{"formula": "triclinic Sr₃Ni₄CrS₈O₃₂", "sg": "P1̄", "xc": "ML-r2SCAN+U", "bulk modulus B [GPa]": 64}
{"formula": "monoclinic Mn₅Zn₂H₈Pd₇", "sg": "Pm", "xc": "ML-DFT (r2SCAN)", "bulk modulus B [GPa]": 125}